ML-r²SCAN with HSE06 band edges gives MoIr on InAlAs2(001) (remark: this method failed a lab check) an electron barrier of 0.62 eV.
ML-r²SCAN with HSE06 band edges gives a Be2Fe/6H-SiC (000-1) stack (remark: this method failed a lab check) an electron barrier of 1.13 eV.
ML-r²SCAN with HSE06 band edges predicts that ZrSi on Cd2SeTe(110) (remark: this method failed a lab check) has an electron barrier of -0.18 eV.
ML-r²SCAN with HSE06 band edges predicts that a MgIr2/GaN (10-10) stack (remark: this method failed a lab check) has an electron barrier of 1.50 eV.